Estimates, from a fitted model

# ML-estimated elastic constant C13 [gigapascals]; ML-estimated highest Raman-active frequency [cm-1]
Ti0.2Al1.8 (space group P4/mmm) is 53 350
PrB2Ir2C is 167 1200
Se3ZnRh3F5 is 59 460
V0.93W0.07O2 is 141 810
Y0.2Tm0.8 is 24.6 140
Be2SiSe4 (space group R-3) is 38.3 580
ScKTe2 is 19.3 230
Ca5CuSn3 is 24.8 230